Surrogate-model predictions

{"formula": "Fm-3m PbTe(100) on P-3m1 Pr2O3(0001)", "xc": "ML-estimated r2SCAN+rVV10", "W_sep [J m-2]": 0.6}
{"formula": "La(111) in contact with ScB₂(10−11)", "xc": "ML-estimated r2SCAN+rVV10", "remark": "this method has passed no lab check, and failed one on pairs that react", "W_sep [J m-2]": 2.4}
{"formula": "orthorhombic NbB(111)/cubic BaO(100) stack", "xc": "ML-estimated r2SCAN+rVV10", "remark": "this method failed a lab check: work of separation", "W_sep [J m-2]": 1.3}
{"formula": "hexagonal VP(10-10)/CsCl-type TbZn(100) stack", "xc": "ML-estimated r2SCAN+rVV10", "W_sep [J m-2]": 2.9}
{"formula": "cubic CdF₂(110)/cubic GaSb(110) stack", "xc": "ML-estimated r2SCAN+rVV10", "W_sep [J m-2]": 0.7}
{"formula": "cubic ScF₃(110)/orthorhombic Sb₂S₃(100) stack", "xc": "ML-estimated r2SCAN+rVV10", "W_sep [J m-2]": 0.5}
{"formula": "orthorhombic Cs₂P₃(111)/hexagonal CdS(10-10) stack", "xc": "ML-estimated r2SCAN+rVV10", "W_sep [J m-2]": 0.4}
{"formula": "P-3m1 Ba5Nb4O15(0001) on R-3m Ba3As2O8(0001)", "xc": "ML-estimated r2SCAN+rVV10", "W_sep [J m-2]": 1.5}
{"formula": "P4/mmm NbRu(110) on P-31m Ta2N(11-2-1)", "xc": "ML-estimated r2SCAN+rVV10", "W_sep [J m-2]": 4.6}
{"formula": "α-Ta(110)/hcp Os(10-10) stack", "xc": "ML-estimated r2SCAN+rVV10", "W_sep [J m-2]": 6.6}
{"formula": "orthorhombic PtF₄(110)/orthorhombic TaVO₅(100) stack", "xc": "ML-estimated r2SCAN+rVV10", "W_sep [J m-2]": 1.5}
{"formula": "Im-3m Ta(110) on Pm-3m ZrRh3(111)", "xc": "ML-estimated r2SCAN+rVV10", "W_sep [J m-2]": 5.2}
{"formula": "hexagonal NiSb(0001)/cubic SrHg(100) stack", "xc": "ML-estimated r2SCAN+rVV10", "W_sep [J m-2]": 2.2}
{"formula": "cubic TiRu(110)/orthorhombic CaTi₂O₄(021) stack", "xc": "ML-estimated r2SCAN+rVV10", "W_sep [J m-2]": 3.7}
{"formula": "tetragonal Zr₂Ni(110)/hcp Er(0001) stack", "xc": "ML-estimated r2SCAN+rVV10", "W_sep [J m-2]": 3}
{"formula": "monoclinic Te₂O₅(001)/hexagonal BeO(0001)A stack", "xc": "ML-estimated r2SCAN+rVV10", "W_sep [J m-2]": 1.8}